# Properties predicted by machine learning for materials that may not exist (not simulated directly)

ML-r²SCAN gives Pt1 Rh6 V2 (space group C2/m) an estimated bandgap of 0.00 eV.
ML-r²SCAN predicts that PtAu4Sn12 (space group Im-3) has an estimated bandgap of 0.00 eV.
ML-r²SCAN+rVV10 predicts that S3 Se9 Sn6 Tl4 (space group C2/m) has an estimated bandgap of 0.00 eV.
ML-r²SCAN gives Li4GeIrSe3O3 (space group P-6m2) an estimated bandgap of 0.00 eV.
ML-r²SCAN gives Ag2 Nb6 S25 Si2 (space group Pmc2<sub>1</sub>) an estimated bandgap of 0.79 eV.
ML-r²SCAN predicts that Au1 B2 Ti2 (space group Cmmm) has an estimated bandgap of 0.00 eV.
ML-r²SCAN predicts that CuNi4Ga3 (space group P4/mmm) has an estimated bandgap of 0.00 eV.
ML-r²SCANh gives O4 Y2 Zn1 (space group Fd-3m) an estimated bandgap of 4.11 eV.
ML-r²SCANh predicts that Ca1 F6 Mg2 (space group C2/m) has an estimated bandgap of 7.71 eV.
ML-r²SCAN predicts that Au2 In2 La1 (space group P4/nmm) has an estimated bandgap of 0.00 eV.
ML-r²SCAN+rVV10 gives CaMn2Fe14O24 (space group Cm) an estimated bandgap of 0.40 eV.
ML-r²SCAN gives Al4 Ge2 La1 Pd1 (space group R-3m) an estimated bandgap of 0.00 eV.